| Crystal | Method | Remark | Work of separation per unit area [J m-2] |
|---|---|---|---|
| TbMg(100)/Sr3Ti2O7(001) stack | ML-r²SCAN+rVV10 | this method failed a lab check | 1.9 |
| ScAlN2(010) [wurtzite (10-10)]/BaSrTi2O6(110) [perovskite (100)] stack | ML-r²SCAN+rVV10 | this method failed a lab check | 2.3 |
| P42/mnm SnO2(110) on P42/mnm SnO2(100), fit 2 | ML-r²SCAN+rVV10 | this method failed a lab check | 1.8 |
| Ta2N(0001)/Co2AlSi2(0001) stack | ML-r²SCAN+rVV10 | this method failed a lab check | 4.7 |
| P-3m1 Zr5Te6(10-10) on 4H SiC(10-10) | ML-r²SCAN+rVV10 | this method failed a lab check | 2.2 |
| LaZn(110)/WO3(001) stack | ML-r²SCAN+rVV10 | this method failed a lab check | 2.9 |
| BAs(110)/CaO(100) stack | ML-r²SCAN+rVV10 | this method failed a lab check | 0.4 |
| TaSb2(001)/Ni(111) stack | ML-r²SCAN+rVV10 | this method failed a lab check | 3.5 |
| hexagonal NbN(10-10)/SiGe(110) stack | ML-r²SCAN+rVV10 | this method failed a lab check | 1.4 |
| Fdd2 PtF4(100) on R-3c Fe2O3(0001) | ML-r²SCAN+rVV10 | this method failed a lab check | 1.3 |
| P4/nmm NdSF(001) on P63/mmc WSe2(0001) | ML-r²SCAN+rVV10 | this method failed a lab check | 0.3 |
| ZrTe3(10-1)/RbTbSe2(0001) stack | ML-r²SCAN+rVV10 | this method failed a lab check | 0.3 |